Estimates only: a machine-learned model predicted what each named method would give, and no value below is a calculation or measurement. Some random noise has been added.

The ML-r2SCAN prediction for the interface segregation energy (referenced to the dopant inside the semiconductor, negative if the best interface site attracts it) of a single Zn interstitial at the buried interface of YZn-covered SiGe(001) (remark: an idealized interface) is about -1.79 eV.
The ML-r2SCAN+rVV10 number for the interfacial work of separation of Cu(001) in contact with ζ-Fe2N-type Mo2C(111) across an interface containing B at 8.2 atoms per nm² (remark: this method has passed no lab check, and failed one on pairs that react) is 3.8 J/m^2.
We report the ML-r2SCAN+rVV10 relaxed work of separation (impurity left on the energetically preferred surface) for the Ag(111)/rutile-type RuO2(110) interface with an amount of Si equivalent to 1/3 ML (remark: this method has passed no lab check, and failed one on pairs that react) as 1.5 J/m^2.
For the binding energy (positive if they attract) (between neutral defects) of the Pt-vacancy pair (Pt_{B}–V_{N}) in h-boron nitride (No. 194), ML-HSE06 yields 6.3 eV.
ML-r2SCAN relaxed work of separation (cost per unit area of detaching the film, with the impurity on the more favourable face) for the Cu(111)/tugarinovite-type MoO2(-101) stack with 8.6 atoms/nm² of O between the layers (remark: not checked against measurements): 1.6 J/m^2.
System: an overlayer of Os(0001) on delafossite-type PdCoO2(01-12) with Cl at a coverage of 0.42 ML at the buried interface (remark: this method has passed no lab check, and failed one on pairs that react); functional: ML-r2SCAN+rVV10; work of separation (relaxed, with the impurity staying on whichever surface gives the lower energy): about 0.7 J/m^2.
The ML-HSE06 data give the E_b (energy released on pairing) for neutral pair from neutral constituents for the complex formed by a substitutional Cu impurity and the Nb interstitial in Si-I as about 2.73 eV.
The ML-r2SCAN result for the segregation energy (negative when the best interface site is more stable than a site inside the semiconductor) of a single Ga atom replacing Si at the PdGe (MnP type)/Si(001) interface (remark: an idealized interface) is -0.8 eV.
System: the interface between Re(0001) and TiO2(101) (rutile type) containing 9.0e14 Al atoms per square centimetre (remark: not checked against measurements); functional: ML-r2SCAN; relaxed work of adhesion: 1.72 J/m^2.
ML-HSE06 | the vacancy-dopant cluster C3SeV in diamond-cubic Ge (Fd-3m) | full dissociation energy (cost of separating the cluster into a vacancy and individual dopants, all neutral) | about 3.06 eV
The table lists the ML-HSE06 complex binding energy for neutral defects (isolated defects minus complex) for P_O–H_O in wurtzite beryllium oxide as 0.57 eV.
ML-r2SCAN | Y on Ge(111) with interstitial Ta at the interface (remark: an idealized interface) | bulk-to-interface segregation energy | about -2.1 eV
The ML-HSE06 value of the incremental interstitial binding energy for an extra H atom between lattice sites held at a single BV defect in diamond-cubic Ge (Fd-3m) (remark: all defects neutral) is 3.3 eV.
If you need the relaxed interfacial work of separation for Ta(110) bonded to HfO2(001) (baddeleyite type) with B at 10.7 atoms per nm² in between (remark: this method failed a lab check: a work of adhesion's change between two substrates), ML-r2SCAN+rVV10 gives 1.5 J/m^2.
Applied to the chromium–copper complex (Cr_Ge–Cu_Ge) in Ge, ML-HSE06 gives the Eb (positive means attraction) for neutral defects as about 0.4 eV.
